A fitted model's guesses for real and hypothetical materials (not first-principles results).

## amorphous Zr57Mo43
ML-r²SCAN results
remark: a learned potential made the glass
energy of formation ΔEf: 0.16 eV/atom

## ordered Be2Si2.5Ge0.5CSe2S2 (space group P1, #1)
ML-r²SCAN results
estimated energy band gap: 1.62 eV